cubic ScNiBi(110) on a cubic LaZn(110) substrate was studied in ML-r2SCAN+rVV10 (remark: this method failed a lab check), where its work of separation equals 2.2 J m-2. Within ML-r2SCAN+U, YAlCr2O6 [P63/mcm] is found to have an average electron effective mass of 4 m_0.